Estimates, from a fitted model

Columns: ML-estimated thermal conductivity [W/(cm K)]; ML-estimated modulus of compression [GPa]
Pd2PtSe4 | 0.09 69
CsMn2S2 | 0.017 27.3
Cs2TiPb3O9 | 0.011 74
B4MoO9 | 0.042 33.3
Mo(HO)2 | 0.08 68
Ba6Co8Se14.7S0.3 | 0.009 41.9
Ba2LiLuBi4O10 (space group P21/c) | 0.009 57
Ag5NaTe3 | 0.0022 40.2
AlSnTe3 | 0.0067 29.2
CaPd2Bi2 | 0.20 75
O2CoP | 0.073 77
Ca2.88Fe0.09Ba0.0282Mn0.0018Al2Si3O12 | 0.068 168
Sn0.8Ge0.2S | 0.009 34.8
LiLaTe2 (space group R-3m, no. 166) | 0.014 32.2
Sr6TeO5 | 0.031 70
Be2AlSi2SbP4 | 0.17 92
Cs2Ca2Be3Cl12 | 0.008 17.1
KLa2H7 | 0.036 35.8
MgCo2GeAs4 | 0.066 97
Hf3Ni3As4 | 0.033 151
LiAl3H6S2O14 | 0.031 59
Fe2NiP2 | 0.044 175
Cr0.05Mn0.95O | 0.058 149
Ba0.2Sr0.8SnO3 | 0.032 167